Q: What does ML-r2SCAN with HSE06 band edges give for O on P's site in Sr3P4 in Fdd2 (remark: further charges may be stable)?
A: The (-/0) thermodynamic transition level above the valence band edge is 0.83 eV.